Output of a DFT surrogate for materials that may not exist (not calculations):

Calculations on monolayer InSe on Zr(0001) with ML-r2SCAN+rVV10 with HSE06 band edges (remark: this method failed a lab check) yield an n-type Schottky barrier height of 1.0 eV.
With ML-r2SCAN+rVV10 with HSE06 band edges, we obtain for the single-layer ZrSe₂/HfSiS interface (remark: this method failed a lab check) an n-type Schottky barrier height of 0.2 eV.
Calculations on the single-layer WSSe (Se side down)/Tl (10-10) interface with ML-r2SCAN+rVV10 with HSE06 band edges (remark: this method failed a lab check) yield an n-type Schottky barrier height of 0.6 eV.
With ML-r2SCAN+rVV10 with HSE06 band edges, we obtain for the single-layer InSe/Ta₂Se interface (remark: this method failed a lab check) an n-type Schottky barrier height of 0.1 eV.
Calculations on the single-layer SnS/NiSi₂ (111) interface with ML-r2SCAN+rVV10 with HSE06 band edges (remark: this method failed a lab check) yield an n-type Schottky barrier height of 1.0 eV.
With ML-r2SCAN+rVV10 with HSE06 band edges, we obtain for the single-layer GeSe/Pt (100) interface (remark: this method failed a lab check) an n-type Schottky barrier height of 0.8 eV.
With ML-r2SCAN+rVV10 with HSE06 band edges, we obtain for the single-layer PtS₂/ZrSiS interface (remark: this method failed a lab check) an n-type Schottky barrier height of 0.7 eV.
Calculations on monolayer TiS3 on Pd(110) with ML-r2SCAN+rVV10 with HSE06 band edges (remark: this method failed a lab check) yield an n-type Schottky barrier height of 0.3 eV.